Surrogate-model predictions

According to ML-predicted HSE06, a Cl_i interstitial paired with interstitial F in 4H-SiC (P63mc) has a fixed-charge binding energy for Cl_i(+1) + F_i(+1) → Cl_i–F_i(+2) of 0.62 eV.

According to ML-predicted r2SCAN, B substituting Zr and migrating via a Zr vacancy [-5] in ZrO2 (P21/c) (monoclinic) has a migration barrier of 2.37 eV.

According to ML-estimated HSE06, the Sc_Ga substitutional defect adjacent to an interstitial K atom in wurtzite GaN has a binding energy, neutral complex from neutral partners of 0.15 eV.

According to surrogate HSE06, a magnesium atom occupying a titanium site next to a sulfur atom occupying an oxygen site in anatase TiO2 (I41/amd) (remark: shallow levels aren't counted) has a CBM-referenced depth of ε(+2/0) of 1.3 eV.